Formula & Space group & Functional & Reflectance (633 nm) [%] \\
\hline
La9Hg2As15P & Amm2 & ML-r2SCAN & 42.6 \\
Ru6Ta5Zn & Cmmm & ML-r2SCAN & 51.0 \\
La7Pd17P12 & C2/m & ML-r2SCAN & 44.6 \\
AlCuSb2 & I4/mmm & ML-r2SCAN & 59.7 \\
AuOSn2 & Cmcm & ML-r2SCAN & 58.8 \\
AuCNSc3 & P-3m1 & ML-r2SCAN & 50.1 \\
Pt3Pb2S2 & Immm & ML-r2SCAN & 46.3 \\
As3CeSr & Cmmm & ML-r2SCAN+rVV10 & 41.8 \\
Mg4PdSbSi2 & P-6m2 & ML-r2SCAN & 47.2 \\
Sc4HfTh3N8 & R-3m & ML-r2SCAN & 55.0 \\
La2ScZrPt2 & Ibam & ML-r2SCAN & 53.7 \\
AlPd9Bi2 & P4/mmm & ML-r2SCAN & 65.5 \\
NiScTe & P213 & ML-r2SCAN & 41.2 \\
AgAlIn & F-43m & ML-r2SCAN & 60.9 \\
Ga3La4S2Te3 & Cmmm & ML-r2SCAN+rVV10 & 31.8 \\
Rh2ScZn3 & I4/mmm & ML-r2SCAN & 53.2 \\
CoSb2Zr & P4/nmm & ML-r2SCAN & 53.8 \\
Ca6MnPt & P4122 & ML-r2SCAN & 66.9 \\
Ni6YZn5 & Cmmm & ML-r2SCAN & 61.3 \\
Ca6Ag2Ge15Pd4Au7 & P-6m2 & ML-r2SCAN & 58.3 \\
Ir3Te & Immm & ML-r2SCAN & 59.2 \\
Sr4Ba3Ge3N2 & I4/m & ML-r2SCAN & 37.0 \\
ScTi2Pd8 & C2/m & ML-r2SCAN & 54.6 \\
Au2Cu3GeIn2V10 & C2/c & ML-r2SCAN & 54.3 \\